AlN(0001) covered by Pd2As | ML-r2SCAN with HSE06 band edges (remark: this method failed a lab check) | n-type Schottky barrier 2.50 eV
BaO-ended cubic perovskite-type BaZrO3(001) covered by Sb(0001) | ML-r2SCAN+rVV10 with HSE06 band edges | n-type Schottky barrier 3.09 eV
As1 Au1 Ge1 [C2], substitutional nitrogen impurity at the arsenic site | ML-r2SCAN with HSE06 band edges (remark: further charges may be stable) | (0/−1) CTL above the VBM 0.45 eV
Sr8AlMn2 [C2/m] | ML-r2SCAN meta-GGA | bulk modulus 17.0 GPa
a-Al0.63P0.22W0.08K0.07O1.77 | ML-r2SCAN+rVV10 (remark: a learned potential made the glass) | formation energy per atom (E_form) -2.90 eV/atom
La1 Ni1 Pt4 [P6/mmm], (10-12) surface | ML-r2SCAN meta-GGA | surface energy σ 1.66 J/m²
Cu1 Ge1 O1 Se1 [Pca21] | ML-r2SCAN meta-GGA | predicted E_g 0.00 eV
AlN(0001) covered by LaPd3 | ML-r2SCAN meta-GGA | energy per unit interface area 1.65 J/m²
Ag1 Al3 [Pm-3n] | ML-r2SCAN meta-GGA | ħω_p 6.87 eV
ZnGa2Te4 [Pc] | ML-r2SCAN+rVV10 | bulk modulus 36.1 GPa
Cu2HgGeTeS3 [Cm], Eu on Hg's site, in the growth that favours it most | ML-r2SCAN with HSE06 band edges (remark: further charges may be stable) | midgap formation energy 0.92 eV
Ba0.5Sr0.5Sn0.25Ti0.75O3/KTaO3 heterojunction on AgNbO3(001) | an ML model of a dielectric-dependent hybrid + spin-orbit coupling (remark: this method failed a lab check) | CBO (KTaO3 relative to Ba0.5Sr0.5Sn0.25Ti0.75O3) -0.06 eV